A fitted model's guesses for materials that may not exist (not first-principles results).

In0.375Al0.625P/Zn0.9375Mg0.0625S0.3125Se0.6875 on GaAs(001) was studied in ML-HSE06+SOC (remark: this method failed a lab check), where its CBO (Zn0.9375Mg0.0625S0.3125Se0.6875 − In0.375Al0.625P) equals 0.01 eV.
Within ML-r2SCAN+rVV10 with HSE06 band edges, a hexagonal NiAs(10-10) contact on rhombohedral GeTe(11-20) (remark: this method failed a lab check) is found to have an electron barrier height of 0.70 eV.
Ni(BrO3)2 in P21 was studied in ML-r2SCAN+U and HSE06, where its high-frequency dielectric constant equals 3.26.
YHfOx glass (Y:Hf = 97:3) was studied in ML-r²SCAN (remark: a learned potential made the glass), where its ε(0) equals 18.3.
a tetragonal TeO2(101)/trigonal ZrTe2(0001) junction was studied in ML-r2SCAN+rVV10 (remark: this method failed a lab check), where its work of separation equals 0.25 J m-2.
SrBi2Ta2O9 in #36 was studied in ML-r²SCAN (remark: without LO-TO splitting), where its highest optical phonon frequency at Γ equals 928 cm-1.
F substituting for S (FS) in SrCuScS3 in #12 was studied in ML-HSE06 (remark: further charges may be stable), where its (1+/0) charge transition level above the VBM equals 1.37 eV.
Within ML-r²SCAN, Si0.5Mg0.41B0.09Ox glass (remark: a learned potential made the glass) is found to have an ε(0) of 6.28.
a ScAg4/GaN(000-1) Schottky contact was studied in ML-r2SCAN with HSE06 band edges (remark: this method failed a lab check), where its electron barrier height equals 0.70 eV.
the sillenite Bi12GeO20(110)/cubic SiGe(110) heterointerface was studied in ML-r2SCAN+rVV10 with HSE06 band edges, where its VBO (Bi12GeO20 − SiGe) equals -2.20 eV.
A dilute Pt dopant in Al in #225 was studied in ML-r²SCAN, where its enthalpy of solution from the pure element equals -2.11 eV.
Within ML-r2SCAN with HSE06 band edges, an Yb3Ge5/CdS(0001) Schottky contact (remark: this method failed a lab check) is found to have an electron barrier height of -0.34 eV.